ML-r2SCAN predicts that a (20-3)-oriented surface of rubidium scandium plutonium selenide Rb2ScPuSe4 (#10) (from the bulk band edges) has an E_vac − E_VBM of 3.7 eV.
ML-r²SCAN+rVV10 predicts that K2Sb2TeS3 (P1) has a hole mass of 0.9 m_0.